Machine-learning estimates, not calculations

Task: estimate the surrogate HSE result for He hopping between interstitial positions in 4H-silicon carbide (q = +2).
Answer: migration barrier 2.26 eV